Values estimated by a neural network for known or invented materials.

* cubic GaN(111)A/cubic BaSnO3(100): ML-r2SCAN+rVV10 with HSE06 band edges valence band offset ΔE_v (positive if lower in BaSnO3) 1.06 eV
* NbCrB in Pnma: ML-r2SCAN meta-GGA room-temperature resistivity 28.2 μΩ cm